NaZn2GaO4 (I-42m, #121); ML-HSE06; birefringence: 0.016
RbCUS3 (Cmcm, #63); ML-r2SCAN+rVV10 and HSE06; birefringence: 0.684